# A fitted model's guesses for known or invented materials (not calculations)

CdP2 (Pna21), S on P's site, in the growth that favours it most | ML-r2SCAN with HSE06 band edges (remark: further charges may be stable) | midgap formation energy: 1.42 eV
BaCaF6Mg (P-31c) | ML-r2SCAN meta-GGA | static k value: 7.5
CrRbSe4Sn (Pm) | ML-r2SCAN+rVV10 | hole effective mass mh*: 0.89 m_0
Ca5Pt4Ag (P4/mmm) | ML-r2SCAN meta-GGA (remark: without LO-TO splitting) | maximum zone-center phonon frequency (no LO-TO splitting): 228 1/cm
monoclinic tantalum ditelluride (20-1) with a cubic tantalum carbide (100) overlayer | ML-r2SCAN+rVV10 (remark: this method failed a lab check) | W_sep: 0.87 J/m2
glassy hafnium-tellurium-selenium (15 at.% Hf, 19 at.% Te and 66 at.% Se) | ML-r2SCAN+rVV10 (remark: a learned potential made the glass) | density ρ: 5.64 g/cc
P63/mmc Sr(10-11) on Fm-3m PbTe(110) | ML-r2SCAN+rVV10 (remark: this method failed a lab check) | W_sep: 1.48 J/m2
Ti4Ni5Cu (P4/mmm) | ML-r2SCAN meta-GGA | modulus of rigidity (G): 46.1 GPa
Ti2Nb3Mo4 (P-3m1) | ML-r2SCAN meta-GGA | B0: 196 GPa
Ca3Cu2Pt7 (R-3m) | ML-r2SCAN meta-GGA | modulus of rigidity (G): 61 GPa
glassy Si28.8Li4.3B2.9O64 | ML-r2SCAN meta-GGA (remark: a learned potential made the glass) | low-frequency dielectric constant: 4.31
glassy germanium-silicon-antimony-selenium (32 at.% Ge, 5 at.% Si, 9 at.% Sb and 54 at.% Se) | ML-r2SCAN+D3 (remark: a learned potential made the glass) | predicted E_gap (excl. tail states): 1.55 eV
amorphous Si0.8Ta0.2O2.1 on Si | ML-r2SCAN with hybrid band edges (remark: a learned potential made the glass; this method failed a lab check) | electron barrier height: 1.93 eV
tetragonal copper gallium diselenide (101) with a cubic rubidium oxide (110) overlayer | ML-r2SCAN+rVV10 (remark: this method failed a lab check) | W_sep: 1.10 J/m2
glassy silicon-arsenic-selenium (37 at.% Si, 27 at.% As and 36 at.% Se) | ML-r2SCAN+rVV10 (remark: a learned potential made the glass) | density ρ: 3.58 g/cc
Ba2NiN2 (I4/mmm) | ML-r2SCAN and HSE06 | optical dielectric constant: 5.80
glassy Si26.2Al7.1La4.1O48.7N13.7 | an ML model of a learned potential | density ρ: 3.07 g/cc
crystalline TiC on amorphous HfSiO4 | ML-r2SCAN meta-GGA (remark: a learned potential made the glass) | unrelaxed work of separation: 1.02 J/m2
trigonal SrMg2As2 (0001) with a hexagonal Nb4AlC3 (0001) overlayer | ML-r2SCAN+rVV10 (remark: this method failed a lab check) | W_sep: 1.80 J/m2
amorphous cobalt-hafnium-boron (59 at.% Co, 13 at.% Hf and 28 at.% B) | ML-r2SCAN meta-GGA (remark: a learned potential made the glass) | formation energy per atom: -0.16 eV/atom
BaS4SrTi (P21/m), (012) slab, from the bulk band edges | ML-r2SCAN+rVV10 | ionisation energy: 5.35 eV
BeK2SnTe4 (I-42m), (110) slab, from the bulk band edges | ML-HSE06 hybrid DFT | ionisation energy: 3.55 eV
a-Zr0.9Ga0.1O1.9/4H-SiC | ML-r2SCAN with hybrid band edges (remark: a learned potential made the glass; this method failed a lab check) | electron barrier height: 0.36 eV
CuP4 (P-1), (100) slab, from the bulk band edges | ML-r2SCAN meta-GGA | ionisation energy: 4.69 eV